Calculated results with some random noise added

Calculations on Zr-vacancy-assisted migration of Zr-site Co in cubic zirconium nitride (Fm-3m) (rock-salt) with approximate r2SCAN (remark: The lowest form has the vacancy as far from the guest as the definition allows, so they may repel, and be kept together only by the definition) yield a migration barrier in all three dimensions of 3.36 eV.

With approximate HSE06, we obtain for N migration by the vacancy mechanism in ZnSe (F-43m) (zinc-blende, on Se's site, paired with a vacancy of Se, charge +1) a migration barrier in all three dimensions of 2.35 eV.